Compound & Space group & Functional & Predicted bandgap energy [eV] \\
\hline
Ba4Au2AsGa & P2/m & ML-HSE06 & 0.00 \\
LiAc2NbO6 & P2_1/c & ML-G0W0 with spin-orbit coupling & 5.51 \\
Zn3Ni13O16 & Pm-3n & ML-HSE06 & 3.76 \\
Cu2Mn(VO4)2 & P1 & ML-HSE06 & 2.28 \\